A fitted model's guesses for possibly hypothetical materials

an ML model of a dielectric-dependent hybrid with spin–orbit coupling gives the LaAl0.5Ga0.5O3/SrTiO3 heterojunction, (001) orientation, at the in-plane lattice constant of YAl0.25Lu0.75O3 (remark: this method failed a lab check) an electron barrier from the first layer into the second of -1.9 eV. an ML model of the study of a defect (r2SCAN, against HSE06's band edges) predicts that Co on the Al site (CoAl) in orthorhombic Al2O3 (space group Pbcn) (remark: further charges may be stable) has a defect's formation energy in mid-gap, under the growth that favours it of 0.8 eV. ML-r2SCAN predicts that amorphous Co41W16Ta7B36 (at.%) (remark: a learned potential made the glass; the modulus is about 15% above a fully relaxed glass's) has a Young's modulus of 246 GPa. ML-r2SCAN gives amorphous Zr89In11 (at.%) (remark: a learned potential made the glass; the modulus is about 15% above a fully relaxed glass's) a Young's modulus of 68 GPa. ML-r2SCAN predicts that crystalline HfC on amorphous HfO2 with 7 O/nm² between them (remark: a learned potential made the glass) has a unrelaxed work of separation of 2.6 J/m². ML-r2SCAN gives the tetragonal TiW4Sb3 (111) surface (space group I4/mcm) a surface energy of 0.8 J/m2. ML-r2SCAN+rVV10 gives CsGdHgSe3 (space group Cmcm) (remark: without LO-TO splitting) a highest zone-center phonon frequency of 193 cm-1. ML-r2SCAN predicts that MnB (space group Pnma) has a mean linear thermal expansion at 300 K of 7 ppm/K. ML-r2SCAN+rVV10 with HSE06 band edges predicts that Ta on the Mo site (TaMo) in rhombohedral MoSe2 (space group R3m) (remark: further charges may be stable) has a transition level above valence band (0/-1) of 0.1 eV. ML-r2SCAN+rVV10 on a learned potential's paths gives Sc vacancy hopping in monoclinic CuSc2O3(TeO3) (space group P21/c) (ion charge: -1, path: the easiest) a migration barrier of 2.2 eV. ML-r2SCAN+rVV10 gives N-ended antiperovskite-type Ti3AlN(111) with a Re(0001) overlayer (remark: this method failed a lab check) a work of separation of 4.6 J/m². ML-r2SCAN+rVV10 with HSE06 band edges predicts that monolayer PtTe2 on Sb(0001) (remark: this method failed a lab check) has an electron barrier of 0.4 eV.